Surrogate-model predictions

{"formula": "polar orthorhombic HfO2", "sg": "Pca21", "case": "V_O-N_i pair", "xc": "ML-HSE06", "energy lowering upon pairing, v_O(-2) + N_i(-1) → v_O–N_i(-3) [eV]": 0.91}